Estimates for ideal, clean interfaces

{"compound": "film of Ni3B(001) [Pnma] on CaCd2P2(10-11) [P-3m1]", "method": "estimated r²SCAN+rVV10", "remark": "this method failed a lab check: work of separation", "work per unit area to separate the interface into two free surfaces [J/m²]": 2.4}
{"compound": "film of YMg(111) [Pm-3m] on SrMg2Sb2(0001) [P-3m1]", "method": "estimated r²SCAN+rVV10", "remark": "this method failed a lab check: work of separation", "work per unit area to separate the interface into two free surfaces [J/m²]": 1.61}
{"compound": "In(101) in contact with Ti-terminated 211 MAX-structured Ti2GaC(0001)", "method": "estimated r²SCAN+rVV10", "remark": "this method has passed no lab check, and failed one on pairs that react", "reversible work per unit area to separate the interface into two free surfaces [J/m²]": 3.19}
{"compound": "film of K2O(111) [Fm-3m] on YI3(0001) [R-3]", "method": "estimated r²SCAN+rVV10", "work per unit area to separate the interface into two free surfaces [J/m²]": 0.24}